| Formula | Symmetry | Case | Functional | Ionization energy [eV] |
|---|---|---|---|---|
| orthorhombic Tl2Cl2O6·2H2O | Pnma | (100) surface plane, from the bulk band edges | ML-DFT-HSE06 | 8.00 |
| orthorhombic HfGd3O5N | Cmc21 | (130) surface plane, from the bulk band edges | ML-DFT-HSE06 | 4.80 |
| monoclinic OsCa2NaO6 | P21/c | (11-3) surface plane, from the bulk band edges | ML-DFT-HSE06 | 5.84 |
| Cs2Hf3Cu4PbO10 | P21/c | (100) surface, from the bulk band edges | ML-DFT-r2SCAN | 2.48 |